Task: estimate the ML-HSE06 hybrid DFT result for the (100) surface of CoP25Au6 (I213) (from the bulk band edges).
Answer: ionization energy 5.38 eV